| Compound | Symmetry | Functional | Vacuum work function [eV] |
|---|---|---|---|
| LuIrAlSi2(112) surface | P4/nmm | ML-r2SCAN meta-GGA | 4.33 |